Estimated by a model fitted to DFT

1. Ga2O3 (space group C2/m), Mo hopping via vacancies, β-phase, on Ga's site, paired with a vacancy of Ga, charge 0: ML-estimated HSE06 migration barrier 2.73 eV
2. BeO (space group P63mc), Sb migration by the interstitial mechanism, wurtzite, charge +3: surrogate r2SCAN energy barrier for diffusion (excluding formation) 2.57 eV
3. HfO2 (space group P21/c), interstitially diffusing N carrying total charge -3, monoclinic: ML-estimated r2SCAN migration barrier 2.34 eV
4. C (space group Fd-3m), Pt interstitial in the +2 charge state, diamond-cubic: surrogate HSE06 energy barrier for diffusion (excluding formation) 4.24 eV
5. YOF, interstitial W atom with charge +2, rhombohedral: ML-predicted HSE06 migration energy 1.9 eV
6. SiC, Fe_C with a neighbouring V_C in charge state 0, 3C: ML-estimated r2SCAN migration barrier 5.02 eV
7. anatase TiO2, Cr atom at an interstitial site with charge +2: estimated HSE06 long-range migration barrier 1.1 eV
8. Si, vacancy-mediated Re_Si (V_Si partner), q = +2, diamond-cubic: ML-estimated r2SCAN rate-limiting migration barrier 1.93 eV
9. rock-salt MgO, Fe(i) carrying total charge +1: ML-predicted r2SCAN long-range migration barrier 0.27 eV
10. ZrO2 (space group P21/c), interstitial Ru diffusion, monoclinic, charge +2: ML-HSE06 migration energy 3.54 eV
11. Y2O3 (space group Ia-3), interstitial Co diffusion, bixbyite, charge +2: ML-estimated r2SCAN activation energy for migration 1.11 eV
12. ZrSiO4, Ga_i in the +3 charge state, zircon-type: ML-r2SCAN migration barrier 0.3 eV